# Predictions of a model fitted to DFT for known or invented materials

- monoclinic BaZr(AsO₄)₂ [C2/m], oxygen vacancy (VO): ML-DD-RSH-CAM (remark: further charges may be stable) (+1/0) defect level above the top of the valence band 3.69 eV
- C9H7N5 [P-1], H vacancy: ML-DD-RSH-CAM (remark: further charges may be stable) (+1/0) defect level above the top of the valence band 2.00 eV
- TaNbSnO6 [P4/nmm], Na on O's site: ML-DFT-HSE06 (remark: further charges may be stable) (+1/0) defect level above the top of the valence band 2.00 eV
- Mg2Ge2AsP3 [C2], As vacancy: ML-DD-RSH-CAM (remark: further charges may be stable) (+1/0) defect level above the top of the valence band 0.65 eV
- monoclinic BaSe₂ [C2/c], fluorine-for-selenium substitution (FSe): ML-r²SCAN+rVV10 with HSE06 band edges (remark: further charges may be stable) (+1/0) defect level above the top of the valence band 0.45 eV
- tetragonal BaLa₂PdO₅ [P4/mbm], chlorine-for-oxygen substitution (ClO): ML-DFT-HSE06 (remark: further charges may be stable) (+1/0) defect level above the top of the valence band 2.92 eV
- monoclinic Ag₂HfS₃ [C2/m], interstitial silver (Agᵢ): ML-r²SCAN+rVV10 with HSE06 band edges (remark: further charges may be stable) (+1/0) defect level above the top of the valence band 1.91 eV
- orthorhombic MnZn₂S₃ [Fdd2], sulfur-on-zinc antisite (SZn): ML-DFT-HSE06 (remark: further charges may be stable) (+1/0) defect level above the top of the valence band 0.63 eV
- cubic Cu₃VTe₄ [P4̄3m], palladium-for-vanadium substitution (Pd_V): ML-r²SCAN+rVV10 with HSE06 band edges (remark: further charges may be stable) (+1/0) defect level above the top of the valence band 0.26 eV
- Ge16H6O8Pb2 [C2/m], O vacancy: ML-r²SCAN+rVV10 with HSE06 band edges (remark: further charges may be stable) (+1/0) defect level above the top of the valence band 0.27 eV
- BaSbO2I [Cmcm], Te on Sb's site: ML-DFT-HSE06 (remark: further charges may be stable) (+1/0) defect level above the top of the valence band 2.49 eV
- orthorhombic MgGeN₂ [Pna2₁], interstitial nitrogen (Nᵢ): ML-r²SCAN with HSE06 band edges (remark: further charges may be stable) (+1/0) defect level above the top of the valence band 1.50 eV
- cubic Be₂C [Fm3̄m], nitrogen-for-carbon substitution (NC): ML-DFT-HSE06 (remark: further charges may be stable) (+1/0) defect level above the top of the valence band 1.88 eV
- MgCd3Te4 [I-42m], Al on Mg's site: ML-r²SCAN+rVV10 with HSE06 band edges (remark: further charges may be stable) (+1/0) defect level above the top of the valence band 1.99 eV
- orthorhombic BaZn₂O₃ [Immm], nickel-for-zinc substitution (NiZn): ML-DFT-HSE06 (remark: further charges may be stable) (+1/0) defect level above the top of the valence band 0.76 eV
- tetragonal SrLa₂Al₂O₇ [I4/mmm], nitrogen-for-oxygen substitution (NO): ML-r²SCAN with HSE06 band edges (remark: further charges may be stable) (+1/0) defect level above the top of the valence band 1.15 eV
- tetragonal MnAl₂SiN₄ [I4̄2m], scandium-for-manganese substitution (ScMn): ML-r²SCAN with HSE06 band edges (remark: further charges may be stable) (+1/0) defect level above the top of the valence band 3.55 eV
- rhombohedral AgScO₂ [R3̄m], interstitial silver (Agᵢ): ML-r²SCAN with HSE06 band edges (remark: further charges may be stable) (+1/0) defect level above the top of the valence band 2.74 eV
- Mg2CdSe3 [Cc], Se on Cd's site: ML-r²SCAN+rVV10 with HSE06 band edges (remark: further charges may be stable) (+1/0) defect level above the top of the valence band 0.83 eV
- cubic Sr₂CoTaO₆ [Fm3̄m], tungsten-for-oxygen substitution (WO): ML-DD-RSH-CAM (remark: further charges may be stable) (+1/0) defect level above the top of the valence band 3.53 eV
- tetragonal Ba₆Ca₂Sb₄P₉N₃ [I4̄], lithium interstitial (Liᵢ): ML-DFT-HSE06 (remark: further charges may be stable) (+1/0) defect level above the top of the valence band 1.56 eV
- Zn2ZrGeN4 [Cc], N vacancy: ML-DD-RSH-CAM (remark: further charges may be stable) (+1/0) defect level above the top of the valence band 2.99 eV
- rhombohedral Zn₃MoO₆ [R3̄], iridium-for-zinc substitution (IrZn): ML-r²SCAN with HSE06 band edges (remark: further charges may be stable) (+1/0) defect level above the top of the valence band 2.55 eV
- cubic ordered In₁.₅Ga₀.₅O₃ [Ia3̄], indium vacancy (VIn): ML-r²SCAN with HSE06 band edges (remark: further charges may be stable) (+1/0) defect level above the top of the valence band 1.32 eV